ML estimates for materials that may not exist (not first-principles results):

| Crystal | Symmetry | Theory | Estimated band-gap energy [eV] |
|---|---|---|---|
| Y9Sc2Ga2Fe9Pd | R3, rhombohedral | ML-r²SCAN | 0.0 |
| Y3CaSb4 | Cmmm, orthorhombic | ML-r²SCAN | 0.0 |
| Mg6PtIn | P4/mmm, tetragonal | ML-r²SCAN | 0.0 |
| CrTePd2Rh3 | Pmmm, orthorhombic | ML-r²SCAN | 0.0 |
| LiScCoP3O11 | Fddd, orthorhombic | ML-r²SCAN | 1.0 |
| Th4PdAu | I422 | ML-r²SCAN | 0.0 |
| Ta10V2Se5S15 | R3, rhombohedral | ML-r²SCAN+rVV10 | 0.0 |
| Ba3V2O | Cmcm, orthorhombic | ML-r²SCAN | 0.0 |
| LuBe13Ru4Pt7 | P-1, triclinic | ML-r²SCAN | 0.0 |
| Co2PdP | Cmcm, orthorhombic | ML-r²SCAN | 0.0 |
| BaLaZr4Ti3Au3 | P1, triclinic | ML-r²SCAN | 0.0 |
| Mg3Zr12Ti | P21/m, monoclinic | ML-r²SCAN | 0.0 |